Q: What does ML-r2SCAN meta-GGA give for hexagonal YTe2Al6 [P6/mmm, no. 191]?
A: The estimated band gap is 0.00 eV.